Machine-learning estimates, not calculations

zinc-blende InP [F-43m], In on P's site next to Lu on In's site by surrogate HSE06 (remark: shallow levels aren't counted) → transition level below conduction band (+2/+1) 1.14 eV
monoclinic HfO2, B_Hf-Ca_Hf by surrogate HSE06 (remark: shallow levels aren't counted) → transition level below conduction band (-1/-3) 3.77 eV
low quartz (SiO2), As_Si-Hf_Si by estimated HSE06 (remark: shallow levels aren't counted) → transition level below conduction band (+1/-1) 3.66 eV
tetragonal HfSiO4 [I41/amd], As_O-Ga_Si by ML-estimated HSE06 (remark: shallow levels aren't counted) → transition level below conduction band (0/-1) 3.97 eV
α-Al2O3, Y_Al-Zr_Al by ML-estimated HSE06 (remark: shallow levels aren't counted) → transition level below conduction band (-1/-2) 0.23 eV